Surrogate-model predictions

film of La₂BiO₂ (101) (I4/mmm) on As₂Te₃ (001) (C2/m) by ML-r²SCAN+rVV10 (remark: this method failed a lab check: work of separation) => work of separation 1.2 J/m2
film of K (110) (Im3̄m) on ErMg (100) (Pm3̄m) by ML-r²SCAN+rVV10 => work of separation 0.7 J/m2
film of BaMoO₃ (111) (Pm3̄m) on Nb₃Si₂ (100) (P4/mbm) by ML-r²SCAN+rVV10 => work of separation 3.3 J/m2
rutile-structured IrO₂ (100) covered by Be (0001) by ML-r²SCAN+rVV10 (remark: this method has passed no lab check, and failed one on pairs that react) => work of separation 5.2 J/m2
film of AuZn (111) (Pm3̄m) on TiTc (110) (Pm3̄m) by ML-r²SCAN+rVV10 => work of separation 3.5 J/m2
film of Mo (111) (Im3̄m) on ZrMo₂ (100) (Fd3̄m) by ML-r²SCAN+rVV10 => work of separation 4.7 J/m2
P6/mmm NbAu2(10-10) on I-42m Zr3GeO8(101) by ML-r²SCAN+rVV10 (remark: this method failed a lab check: work of separation) => work of separation 3 J/m2
film of V (100) (Im3̄m) on YCu₅ (101̄0) (P6/mmm) by ML-r²SCAN+rVV10 => work of separation 3.3 J/m2
Fdd2 Y3Ge5(011) on Fd-3m LaPt2(100) by ML-r²SCAN+rVV10 => work of separation 2.7 J/m2
film of Nb₅Si₃ (101) (I4/mcm) on GeO₂ (101̄0) (P3₁21) by ML-r²SCAN+rVV10 (remark: this method failed a lab check: work of separation) => work of separation 3.3 J/m2
film of Be (101̄1) (P6₃/mmc) on BaSnO₃ (100) (Pm3̄m) by ML-r²SCAN+rVV10 (remark: this method failed a lab check: work of separation) => work of separation 2.6 J/m2
film of AuSn₄ (001) (Ccce) on Zr₃AlN (001) (Cmcm) by ML-r²SCAN+rVV10 => work of separation 2.1 J/m2
Ti(0001) on MgSiN2(100) (β-NaFeO2 structure) by ML-r²SCAN+rVV10 (remark: this method failed its lab check) => work of separation 3 J/m2
monoclinic tungsten trioxide-structured WO₃ (001) covered by Al (111) by ML-r²SCAN+rVV10 (remark: this method failed a lab check: a work of adhesion's change between two substrates) => work of separation 1.4 J/m2
film of Ta₃B₂ (110) (P4/mbm) on Ni₃Ge (111) (Pm3̄m) by ML-r²SCAN+rVV10 => work of separation 4.5 J/m2
film of SrGa₄O₇ (001) (C2/c) on SnO₂ (100) (P4₂/mnm) by ML-r²SCAN+rVV10 => work of separation 1.7 J/m2